Estimates, from a fitted model

# ML-estimated band gap [electronvolts]
P₄Si₃ 1.33
Nb0.02Ta0.98IrSn 1.68
BiTlGeO₅ 2.60
Ge₂Cu₂Hg₃S₈ 1.42
WSe₄F 1.36
KMgCO3F 7.43
Cu₂GeSe₂.₇₇S₀.₂₃ (Imm2) 0.96
Mn₀.₀₉Zn₀.₉₁GeN₂ 2.85
Ba0.75Sr2.25Ho2P4S16 3.19
LiSbTe1.8Se0.2 0.34
Au(SbF₆)₂ 2.53
C₄H₁₉K₁₉Hg₇Cl₄Se₁₉ 2.45
SrNi₂SnS₄ 0.72
GeSO₃ 5.06
Cs₀.₈₅Rb₀.₁₅AlZnSe₃ 3.22
TiBr₀.₅Cl₁.₅ 2.13
CoCl 2.46
Ba₂AlBiSe₅ 1.87
Cs₂Cl₅.₂WO₀.₈ 1.20
KTlBe₂F₂O₃ 3.65
SrAg2SnSe4 1.23
InCuSe₀.₉₁S₁.₀₉ 1.22
Na1.94Ag0.06MnGe2S6 2.40
FeSb2O6 1.27